Output of a DFT surrogate (not simulated directly):

Formula  Symmetry  Method  Effective mass of electrons in the (001) plane [m_0]
Ba12Sr3MgF32  No. 139  ML-r2SCAN meta-GGA  0.60
Mg2LaPO6  R-3  ML-r2SCAN meta-GGA  2.12
Ti2N2S  I-4  ML-r2SCAN meta-GGA  0.50
Tl3Rh(OH)6  R-3c  ML-r2SCAN+U  0.85